Machine-learning estimates, not calculations

dirhodium phosphide (111) deposited on thallium hexachloroplatinate (111)
functional: ML-predicted r²SCAN+rVV10
remark: this method failed a lab check: work of separation
W$_{sep}$: 0.99 J m-2

SrNb$_{4}$O$_{6}$(001) deposited on dititanium nitride (210)
functional: ML-predicted r²SCAN+rVV10
W$_{sep}$: 2.23 J m-2

P63/mmc NbSe2(0001) on I4/mmm TiH2(112)
functional: ML-predicted r²SCAN+rVV10
W$_{sep}$: 1.78 J m-2

palladium(001)/osmium diboride (210)
functional: ML-predicted r²SCAN+rVV10
remark: this method has passed no lab check, and failed one on pairs that react
W$_{sep}$: 3.74 J m-2